Estimates for ideal, clean interfaces

Ibam SiSe2(110) on I-42d ZnGeAs2(100) | ML-predicted r2SCAN+rVV10 | work of separation: 0.24 J/m²
TaO2 (100) (P4_2/mnm)/V3B4 (001) (Immm) stack | ML-predicted r2SCAN+rVV10 | work of separation: 3.31 J/m²
P-31m Ta2N(10-10) on Pnma ZrGe(010) | ML-predicted r2SCAN+rVV10 | work of separation: 3.59 J/m²
Pmmn Cu3Al(100) on P63/mmc AuSn(0001) | ML-predicted r2SCAN+rVV10 | work of separation: 2.39 J/m²
Pm-3m ErMg(110) on C2/c SrAl4O7(001) | ML-predicted r2SCAN+rVV10 (remark: this method failed a lab check: work of separation) | work of separation: 2.03 J/m²
Cmcm Nb2B3(010) on F-43m BeS(110) | ML-predicted r2SCAN+rVV10 (remark: this method failed a lab check: work of separation) | work of separation: 1.82 J/m²
KMgF3 (110)/Pd (001) interface | ML-predicted r2SCAN+rVV10 (remark: this method failed a lab check: a work of adhesion's change between two substrates) | work of separation: 0.59 J/m²
YNi2 (100) (Fd-3m)/NaF (100) (Fm-3m) stack | ML-predicted r2SCAN+rVV10 (remark: this method failed a lab check: work of separation) | work of separation: 0.63 J/m²